Estimates for ideal, clean interfaces

film of CoPt(100) on AlTi4N3(0001) by ML-predicted r²SCAN+rVV10 => work of separation 5.74 J/m2
Pnma CaH2(011) on Cmce BaB2Se6(001) by ML-predicted r²SCAN+rVV10 => work of separation 0.42 J/m2
Pm-3m LiTl(111) on P63/mmc LiNbO2(0001) by ML-predicted r²SCAN+rVV10 (remark: this method failed a lab check: work of separation) => work of separation 1.29 J/m2
film of LaZn(110) on BaCeO3(001) by ML-predicted r²SCAN+rVV10 (remark: this method failed a lab check: work of separation) => work of separation 1.74 J/m2